Machine-learning estimates, not calculations

| compound | method | remark | result |
|---|---|---|---|
| Ir (001) on a valentinite-type Sb$_2$O$_3$ (100) substrate | estimated r2SCAN+rVV10 | this method failed a lab check: a work of adhesion's change between two substrates | work of separation (WoS) 1 J/m^2 |
| film of bcc Li (100) on cubic CoSi (100) | estimated r2SCAN+rVV10 | - | work of interfacial separation 2.1 J/m^2 |
| film of hcp Lu (10$\bar{1}$0) on 1T-PtTe$_2$ (0001) | estimated r2SCAN+rVV10 | - | work of interfacial separation 2.2 J/m^2 |
| film of rhombohedral LaCuO$_3$ (11$\bar{2}$0) on hexagonal Ti (0001) | estimated r2SCAN+rVV10 | - | work of interfacial separation 7.5 J/m^2 |
| film of orthorhombic VB (111) on tetragonal Ta$_2$Si (101) | estimated r2SCAN+rVV10 | - | work of interfacial separation 4.7 J/m^2 |
| film of cubic LaSb (100) on pyrochlore Bi$_2$Ru$_2$O$_7$ (100) | estimated r2SCAN+rVV10 | - | work of interfacial separation 1.7 J/m^2 |
| film of tetragonal HfSiS (001) on orthorhombic Co$_2$Si (100) | estimated r2SCAN+rVV10 | - | work of interfacial separation 2.4 J/m^2 |
| I-43d Y2C3(100) on P63/mmc Mg(0001) | estimated r2SCAN+rVV10 | - | work of interfacial separation 1.3 J/m^2 |
| film of orthorhombic Li$_2$PdO$_2$ (001) on cubic GaP (110) | estimated r2SCAN+rVV10 | - | work of interfacial separation 0.6 J/m^2 |
| I41/amd ZrSiO4(100) on P63mc CdBr2(0001) [4H polytype] | estimated r2SCAN+rVV10 | - | work of interfacial separation 0.2 J/m^2 |
| film of trigonal HfTe$_2$ (0001) on rhombohedral RbErO$_2$ (0001) | estimated r2SCAN+rVV10 | this method failed a lab check: work of separation | work of interfacial separation 0.3 J/m^2 |
| film of MAX-phase Zr$_2$InN (10$\bar{1}$0) on orthorhombic Ni$_3$B (001) | estimated r2SCAN+rVV10 | - | work of interfacial separation 2.9 J/m^2 |
| film of hexagonal WN (10$\bar{1}$0) on fluorite-type DyH$_2$ (110) | estimated r2SCAN+rVV10 | - | work of interfacial separation 2.1 J/m^2 |
| film of fcc Co (100) on rhombohedral InF$_3$ (01$\bar{1}$2) | estimated r2SCAN+rVV10 | this method failed a lab check: work of separation | work of interfacial separation 1 J/m^2 |
| C2/m MnPS3(001) on Pm-3m CsAu(110) | estimated r2SCAN+rVV10 | - | work of interfacial separation 0.4 J/m^2 |
| film of α-W (110) on rhombohedral RbSmO$_2$ (10$\bar{1}$4) | estimated r2SCAN+rVV10 | this method failed a lab check: work of separation | work of interfacial separation 1.2 J/m^2 |
| film of orthorhombic SnS (100) on orthorhombic BaTiO$_3$ (010) | estimated r2SCAN+rVV10 | - | work of interfacial separation 0.5 J/m^2 |
| Ga (010) on a Nb-terminated 211 MAX-type Nb$_2$AlC (0001) substrate | estimated r2SCAN+rVV10 | this method has passed no lab check, and failed one on pairs that react | work of separation (WoS) 3.9 J/m^2 |
| film of cubic Pd$_3$Sn (100) on monoclinic CuAl (001) | estimated r2SCAN+rVV10 | - | work of interfacial separation 4.6 J/m^2 |
| film of perovskite Ti$_3$AlN (100) on tetragonal BiOF (001) | estimated r2SCAN+rVV10 | this method failed a lab check: work of separation | work of interfacial separation 1.2 J/m^2 |
| film of tetragonal Nb$_3$Si$_2$ (100) on orthorhombic TiGe$_2$ (111) | estimated r2SCAN+rVV10 | - | work of interfacial separation 3.3 J/m^2 |
| film of orthorhombic AlInN$_2$ (010) [wurtzite (10-10)] on tetragonal NiSi$_3$P$_4$ (100) | estimated r2SCAN+rVV10 | - | work of interfacial separation 1.4 J/m^2 |
| film of hexagonal NbAu$_2$ (10$\bar{1}$0) on orthorhombic CoAsS (010) | estimated r2SCAN+rVV10 | this method failed a lab check: work of separation | work of interfacial separation 3.1 J/m^2 |
| film of trigonal Co$_2$AlSi$_2$ (01$\bar{1}$1) on tetragonal WO$_3$ (001) | estimated r2SCAN+rVV10 | this method failed a lab check: work of separation | work of interfacial separation 1.2 J/m^2 |
| film of cubic SiGe (110) on tetragonal BaCu$_2$O$_2$ (001) | estimated r2SCAN+rVV10 | - | work of interfacial separation 1.2 J/m^2 |
| Im-3m Li(100) on Pnma Pd3B(110) | estimated r2SCAN+rVV10 | - | work of interfacial separation 2.7 J/m^2 |
| Immm Li2PdO2(011) on Pnma LaInO3(110) | estimated r2SCAN+rVV10 | - | work of interfacial separation 1 J/m^2 |
| film of D8m V$_5$Si$_3$ (110) on cubic ThN (110) | estimated r2SCAN+rVV10 | - | work of interfacial separation 2.6 J/m^2 |
| Fm-3m LiF(100) on I4/mmm K2HgO2(110) | estimated r2SCAN+rVV10 | - | work of interfacial separation 0.3 J/m^2 |
| Cu$_3$Au (111) on a lithiophosphate-type Li$_3$PO$_4$ (010) substrate | estimated r2SCAN+rVV10 | this method failed a lab check: a work of adhesion's change between two substrates | work of separation (WoS) 0.5 J/m^2 |
| Os (0001) on a B-type pentoxide-type Ta$_2$O$_5$ (100) substrate | estimated r2SCAN+rVV10 | this method failed a lab check: a work of adhesion's change between two substrates | work of separation (WoS) 1.3 J/m^2 |
| film of monoclinic La$_2$Si$_2$O$_7$ (001) on orthorhombic SiSe$_2$ (110) | estimated r2SCAN+rVV10 | - | work of interfacial separation 0.3 J/m^2 |